Machine-learning estimates, not calculations

| crystal | theory | remark | work of separation W$_{sep}$ [J/m^2] |
|---|---|---|---|
| interface between Pb(111) and olivine-structured BeAl$_2$O$_4$(100) | surrogate r2SCAN+rVV10 | this method failed a lab check: a work of adhesion's change between two substrates | 0.84 |
| cubic RuS$_2$(100)/orthorhombic InGaN$_2$(100) [wurtzite (11-20)] stack | surrogate r2SCAN+rVV10 | - | 2.47 |
| hexagonal Tm(0001)/orthorhombic NbB(111) stack | surrogate r2SCAN+rVV10 | - | 3.55 |
| trigonal TiS$_2$(0001)/hexagonal WSe$_2$(0001) stack | surrogate r2SCAN+rVV10 | - | 0.39 |
| D022 NbGa$_3$(001)/cubic ScSe(100) stack | surrogate r2SCAN+rVV10 | - | 1.97 |
| tetragonal FePt(001)/cubic SrF$_2$(111) stack | surrogate r2SCAN+rVV10 | this method failed a lab check: work of separation | 0.61 |
| P42/mnm RuO2(110) on Fm-3m AgCl(100) | surrogate r2SCAN+rVV10 | this method failed a lab check: work of separation | 0.84 |
| hexagonal La(0001)/hexagonal Sr(0001) stack | surrogate r2SCAN+rVV10 | - | 1.26 |
| Im-3m Na(100) on P4/nmm WO3(001) | surrogate r2SCAN+rVV10 | this method failed a lab check: work of separation | 2.04 |
| P21/m ZrSe3(001) on F-43m CdSe(110) | surrogate r2SCAN+rVV10 | - | 0.23 |
| cubic CoSi(100)/bcc Ta(110) stack | surrogate r2SCAN+rVV10 | - | 4.53 |
| Fm-3m Cu(100) on I4/mmm Tb2O2Te(103) | surrogate r2SCAN+rVV10 | this method failed a lab check: work of separation | 1.46 |
| Im-3m Mo(111) on P-3m1 CaMg2As2(10-11) | surrogate r2SCAN+rVV10 | this method failed a lab check: work of separation | 1.95 |
| tetragonal Sn(100)/cubic MgAu(110) stack | surrogate r2SCAN+rVV10 | - | 1.3 |
| interface between Nb(110) and TaN(10$\bar{1}$0) (tungsten carbide type) | surrogate r2SCAN+rVV10 | this method has passed no lab check, and failed one on pairs that react | 3.84 |
| Fm-3m LuS(100) on I41/amd Mo2N(001) | surrogate r2SCAN+rVV10 | - | 1.93 |
| monoclinic ScNbO$_4$(010)/cubic Ge(111) stack | surrogate r2SCAN+rVV10 | - | 0.78 |
| Pm-3m SrMg(110) on Cmcm YGe3(010) | surrogate r2SCAN+rVV10 | - | 2.23 |
| I4/mmm NbGa3(001) on Pnma Ni2Si(001) | surrogate r2SCAN+rVV10 | - | 3.29 |
| orthorhombic Y$_3$Ge$_5$(001)/cubic YP(100) stack | surrogate r2SCAN+rVV10 | - | 1.08 |
| C2/m TaSb2(001) on Pm-3m LaPd3(111) | surrogate r2SCAN+rVV10 | - | 2.71 |
| L12 Ni$_3$Si(100)/hcp Os(10$\bar{1}$0) stack | surrogate r2SCAN+rVV10 | - | 5.57 |
| hexagonal Ta$_4$AlC$_3$(0001)/rhombohedral Pt$_2$Te$_3$(0001) stack | surrogate r2SCAN+rVV10 | - | 2.09 |
| fcc Rh(100)/cubic TiNiSn(100) stack | surrogate r2SCAN+rVV10 | this method failed a lab check: work of separation | 4.52 |
| trigonal Ag$_2$F(10$\bar{1}$0)/pyrite-type RuSe$_2$(100) stack | surrogate r2SCAN+rVV10 | this method failed a lab check: work of separation | 1.09 |
| orthorhombic Ti$_9$Se$_2$(010)/hexagonal Be(0001) stack | surrogate r2SCAN+rVV10 | - | 2.15 |
| P-6m2 WC(10-11) on P-4m2 Ga2AsP(100) [zincblende (110)] | surrogate r2SCAN+rVV10 | this method failed a lab check: work of separation | 2.37 |
| Au(001) on Si-ended La2SiO5(010) (X1 oxyorthosilicate structure) | surrogate r2SCAN+rVV10 | this method failed a lab check: a work of adhesion's change between two substrates | 0.71 |
| tetragonal ZnGa$_2$Te$_4$(100)/orthorhombic SrZrO$_3$(010) stack | surrogate r2SCAN+rVV10 | - | 0.44 |
| cubic MgAl$_2$O$_4$(100)/cubic AlP(100) stack | surrogate r2SCAN+rVV10 | - | 3.32 |
| hexagonal NbSe$_2$(0001)/monoclinic Ni$_3$Sn$_4$(001) stack | surrogate r2SCAN+rVV10 | - | 1.16 |
| monoclinic Nb$_2$Se(001)/tetragonal TiAl$_3$(101) stack | surrogate r2SCAN+rVV10 | - | 1.84 |